## Au₁₂ZnSc₃ [No. 160]
ML-r2SCAN results
reflectance (dip in reflectance): 44 %

## Ta₂₁Se₄S₃ [No. 8]
ML-r²SCAN+rVV10 results
reflectance (dip in reflectance): 45 %

## La₄CO₃ [No. 13]
ML-r2SCAN results
reflectance (dip in reflectance): 12 %

## Sn₃Fe₅Ge₂Sb₁₀ [No. 62]
ML-r2SCAN results
reflectance (dip in reflectance): 55 %

## Ca₂La [No. 164]
ML-r2SCAN results
reflectance (dip in reflectance): 55 %

## Ru₂MoMg [No. 152]
ML-r2SCAN results
reflectance (dip in reflectance): 60 %

## Ru₄Pd₂Ag₂FeHf₅ [No. 216]
ML-r2SCAN results
reflectance (dip in reflectance): 47 %

## Sn₄In₂Co₂Ba₃ [No. 187]
ML-r2SCAN results
reflectance (dip in reflectance): 41 %

## Ba3In5Ag35Sn14 [Pmm2]
ML-r2SCAN results
reflectance (dip in reflectance): 61 %

## Sc₆As₂SeS₃ [No. 12]
ML-r2SCAN results
reflectance (dip in reflectance): 16 %

## Zn₈Sc₅Zr₅ [No. 12]
ML-r2SCAN results
reflectance (dip in reflectance): 50 %

## SnPdYb [No. 83]
ML-r2SCAN results
reflectance (dip in reflectance): 43 %

## Ni₃AuSr₃Ge₂ [No. 115]
ML-r2SCAN results
reflectance (dip in reflectance): 40 %

## ZnCo₄Ti₃ [No. 51]
ML-r2SCAN results
reflectance (dip in reflectance): 51 %

## Au₅Ag₃In₃Sc₆Mg [No. 187]
ML-r2SCAN results
reflectance (dip in reflectance): 46 %

## Sr2PtAgAl4 [Amm2]
ML-r2SCAN results
reflectance (dip in reflectance): 42 %

## Zn₂Fe₃Y [No. 194]
ML-r2SCAN results
reflectance (dip in reflectance): 48 %

## Ni₂PuGe₂ [No. 25]
ML-r2SCAN results
reflectance (dip in reflectance): 38 %

## Sr2Pd6PNi [Fm-3m]
ML-r2SCAN results
reflectance (dip in reflectance): 44 %

## ScPd₂Y [No. 225]
ML-r2SCAN results
reflectance (dip in reflectance): 19 %

## SePdAgGa [F-43m]
ML-r2SCAN results
reflectance (dip in reflectance): 33 %

## SnAl₂Ga₂ [No. 139]
ML-r2SCAN results
reflectance (dip in reflectance): 76 %

## CdAg₆Li [No. 12]
ML-r2SCAN results
reflectance (dip in reflectance): 44 %

## La₄As₃ [No. 166]
ML-r²SCAN+rVV10 results
reflectance (dip in reflectance): 27 %

## Tb3Dy3B2C6 [Pc]
ML-r2SCAN results
reflectance (dip in reflectance): 29 %

## Co₂In₄ZnAlSr₅ [No. 123]
ML-r2SCAN results
reflectance (dip in reflectance): 47 %

## Sr₂GeSi₂ [No. 12]
ML-r2SCAN results
reflectance (dip in reflectance): 37 %

## CoSc₂As₂ [No. 194]
ML-r2SCAN results
reflectance (dip in reflectance): 40 %

## Zn₁₂Sc₂ZrY₃ [No. 99]
ML-r2SCAN results
reflectance (dip in reflectance): 45 %

## ZnMgLaCa [No. 99]
ML-r2SCAN results
reflectance (dip in reflectance): 57 %

## RuSmGe [No. 62]
ML-r2SCAN results
reflectance (dip in reflectance): 44 %

## V₅Sc [No. 11]
ML-r2SCAN results
reflectance (dip in reflectance): 52 %